Surrogate-model predictions

Q: What does ML-estimated HSE give for Fe in an interstitial position paired with Mn in an interstitial position in monoclinic HfO2 (remark: shallow levels aren't counted)?
A: The acceptor ionization energy (0/-1) is 4.35 eV.

Task: estimate the ML-HSE result for Al on the Si site paired with N in an interstitial position in 4H-CSi [P6_3mc, No. 186].
Answer: binding energy E_b (positive if bound) for Al(Si)[-1] + N(i)[-1] → (Al(Si)-N(i))[-2] -0.31 eV